formula & symmetry & system & functional & remark & result \\
\hline
ordered Sn$_{0.5}$Si$_{0.5}$O$_2$ & I4$_1$md & interstitial Sn (Sn$_{\mathrm{i}}$) diffusion, ion charge: 1, path: the easiest & ML-r²SCAN on a learned potential's paths & - & barrier height for migration 0.95 eV \\
In$_{0.4375}$Al$_{0.5}$Ga$_{0.0625}$P/Al$_{0.5}$Ga$_{0.5}$As$_{0.9375}$P$_{0.0625}$ heterojunction grown on GaAs(001) & - & - & ML-HSE06 with spin–orbit coupling & this method failed a lab check & valence band step from Al$_{0.5}$Ga$_{0.5}$As$_{0.9375}$P$_{0.0625}$ to In$_{0.4375}$Al$_{0.5}$Ga$_{0.0625}$P -0.47 eV \\
Pt$_2$Ge & Pnma & (100) surface plane & ML-r2SCAN & - & E$_{surf}$ 1.14 J/m^2 \\
U$_3$PdO$_7$ & C2 & - & ML-r²SCAN+U & without LO-TO splitting & highest-frequency Γ mode without LO–TO splitting 636 1/cm \\
amorphous Al80Si14Ba6 oxide & - & - & ML-r²SCAN with HSE06's shift & a learned potential made the glass; this method failed a lab check & predicted Tauc band gap 5.85 eV \\
In0.0625Ga0.9375As0.6875Sb0.3125/Al0.3125Ga0.6875Sb on Al0.6875Ga0.3125As(001) & - & - & ML-HSE06 with spin–orbit coupling & this method failed a lab check & valence band step from Al$_{0.3125}$Ga$_{0.6875}$Sb to In$_{0.0625}$Ga$_{0.9375}$As$_{0.6875}$Sb$_{0.3125}$ -0.51 eV \\
CaLaO$_2$(O$_2$) & Cm & - & ML-r2SCAN & - & formation energy from the elements -2.58 eV per atom \\
1L-ZrSe$_2$/titanium disulfide & - & - & ML-r²SCAN+rVV10 & - & ideal work of separation (unrelaxed) 0.24 J/m^2 \\
Y$_4$AgZn$_3$ & P4/mmm & - & ML-r2SCAN & - & modulus of rigidity 36.1 GPa \\
1L-HfS$_2$/rhenium(10$\bar{1}$0) & - & - & ML-r²SCAN+rVV10 & - & ideal work of separation (unrelaxed) 2.18 J/m^2 \\
zinc-blende silver iodide (110) on cubic magnesium ditelluride (110) & - & - & ML-r²SCAN+rVV10 & this method failed a lab check & work of separation per unit area 0.53 J/m^2 \\
Na$_2$FeTiO$_4$ & Pnma & - & ML-r²SCAN+U & - & hole effective mass 15.5 m_0 \\
palladium silicide contact to Ga$_2$AsSb(110) & - & - & ML-r2SCAN & - & energy per unit interface area 0.66 J/m^2 \\
Sr$_6$Zn$_{14}$Cu$_3$Au$_9$ & P6/mmm & - & ML-r2SCAN & - & B$_0$ 74 GPa \\
KAu3Se6 & P-3m1 & - & ML-r²SCAN+rVV10 & - & predicted band gap E$_g$ 0.89 eV \\
CaHf(BO$_3$)$_2$ & R3 & - & ML-PBE0 & - & predicted band gap E$_g$ 7.85 eV \\
ZnNi$_3$ & P4mm & - & ML-PBEsol & - & electron-phonon resistivity at 300 K 4.9 μΩ-cm \\
Mo$_2$N & P6$_3$/mmc & (0001) surface plane & ML-r2SCAN & - & work function φ 5.60 eV \\
Mg$_{0.53}$Si$_{0.32}$Al$_{0.15}$O$_{1.395}$ glass & - & - & ML-r2SCAN & a learned potential made the glass & formation energy per atom -2.95 eV per atom \\
Ba$_5$NiGa$_2$ & I4/mcm & - & ML-r2SCAN & - & predicted band gap E$_g$ 0.00 eV \\
Sb$_{0.05}$Te$_{0.95}$ glass & - & - & ML-r²SCAN+rVV10 & a learned potential made the glass & ρ 5.81 g/cm^3 \\
NaRa$_2$NpO$_5$ & Immm & - & ML-r²SCAN+U & - & predicted band gap E$_g$ 1.63 eV \\
Ce2Ti2O5S2 & I4/mmm & - & ML-HSE06 & - & predicted band gap E$_g$ 0.92 eV \\
YbPdH$_3$ & Pm$\bar{3}$m & - & ML-r2SCAN & - & B$_0$ 105 GPa \\
Ge$_{0.19}$Sb$_{0.35}$Te$_{0.46}$ glass & - & - & ML-r²SCAN+rVV10 & a learned potential made the glass & formation energy per atom 0.06 eV per atom \\
Ca5In6H4IrOs2 & I4/mmm & - & ML-r2SCAN & - & predicted band gap E$_g$ 0.00 eV \\
Pt$_2$Ge contact to diamond(110) & - & - & ML-r²SCAN with HSE06 band edges & this method failed a lab check & n-type SBH 4.19 eV \\
orthorhombic ruthenium diphosphide (010)/cubic magnesium selenide (100) heterojunction & - & - & ML-r²SCAN+rVV10 with HSE06 band edges & - & valence band step from MgSe to RuP$_2$ 0.40 eV \\
BaY$_2$O$_4$ & Pmmn & (021) surface plane, from the bulk band edges & ML-HSE06 & - & ionization potential (IP) 5.37 eV \\
MgSc$_3$V$_3$Zn$_7$Pd$_8$ & Amm2 & - & ML-r2SCAN & - & formation energy from the elements -0.53 eV per atom \\
Co$_{0.42}$Fe$_{0.34}$Al$_{0.1}$B$_{0.14}$ glass & - & - & ML-r2SCAN & a learned potential made the glass; the modulus is about 15% above a fully relaxed glass's & modulus of elasticity in tension 164 GPa \\
copper(111) on B-terminated titanium diboride (0001) & - & - & ML-r²SCAN+rVV10 & this method failed a lab check & interface separation energy 4.05 J/m^2 \\